# Approximate values from a learned model for possibly hypothetical materials (not calculations)

Zn3(BO3)2 (space group Cm) by ML-DFT (r2SCAN) -> vibrational free energy (200 K) 81.0 meV/atom
monoclinic yttrium palladium fluoride (YPdF7) (space group P2_1/c, #14) by ML-r²SCAN+U -> vibrational free energy (200 K) 41.3 meV/atom
monoclinic Sr3Si2P4 (space group C2/c, #15) by ML-r²SCAN+rVV10 -> vibrational free energy (200 K) 22.6 meV/atom
monoclinic Al4Ga2Ag4Te2S9 (space group C2, #5) by ML-r²SCAN+rVV10 -> vibrational free energy (200 K) 14.8 meV/atom
monoclinic Li4Mg3Si2N6 (space group C2/m, #12) by ML-DFT (r2SCAN) -> vibrational free energy (200 K) 81.5 meV/atom
cubic NbCr2 intermetallic (space group Fd-3m, #227) by ML-DFT (r2SCAN) -> vibrational free energy (200 K) 25.3 meV/atom
orthorhombic rubidium erbium copper selenide (RbEr2CuSe4) (space group Cmcm, #63) by ML-r²SCAN+rVV10 -> vibrational free energy (200 K) -9.1 meV/atom
triclinic niobium vanadium boride (Nb2V2B) (space group P-1, #2) by ML-r²SCAN+rVV10 -> vibrational free energy (200 K) 38.7 meV/atom
tetragonal calcium copper fluoride (CaCuF4) (space group I4/mcm, #140) by ML-DFT (r2SCAN) -> vibrational free energy (200 K) 36.7 meV/atom
monoclinic Bi4Te3S3 (space group Cm, #8) by ML-r²SCAN+rVV10 -> vibrational free energy (200 K) -18.4 meV/atom
rhombohedral Zr2Ga intermetallic (space group R-3m, #166) by ML-DFT (r2SCAN) -> vibrational free energy (200 K) 2.5 meV/atom
alpha-gallium germanium telluride by ML-r²SCAN+rVV10 -> vibrational free energy (200 K) -1.2 meV/atom
triclinic MgScAlGa2Te7 (space group P-1, #2) by ML-r²SCAN+rVV10 -> vibrational free energy (200 K) -7.7 meV/atom
tetragonal scandium barium sulfide (Sc2BaS4) (space group I-42d, #122) by ML-DFT (r2SCAN) -> vibrational free energy (200 K) 16.4 meV/atom
monoclinic EuCaRh4 intermetallic (space group C2, #5) by ML-DFT (r2SCAN) -> vibrational free energy (200 K) -4.6 meV/atom
Ag2BeGeO4 (space group I-42m) by ML-DFT (r2SCAN) -> vibrational free energy (200 K) 50.1 meV/atom